{"compound": "ZnHfVC3", "space_group": "P4222", "method": "ML-DFT-r2SCAN", "shear modulus G [GPa]": 126}